{"formula": "YVS3", "sg": "No. 62", "xc": "ML-r2SCAN+U", "F_vib including zero-point energy at 1000 K [meV atom⁻¹]": -331}
{"formula": "RbNaCaLu4O8", "sg": "No. 13", "xc": "ML-r²SCAN", "F_vib including zero-point energy at 1000 K [meV atom⁻¹]": -278}
{"formula": "Sr4TaNbAl2O12", "sg": "No. 4", "xc": "ML-r²SCAN", "F_vib including zero-point energy at 1000 K [meV atom⁻¹]": -227}
{"formula": "iron monophosphide", "sg": "No. 62", "xc": "ML-r²SCAN", "F_vib including zero-point energy at 1000 K [meV atom⁻¹]": -232}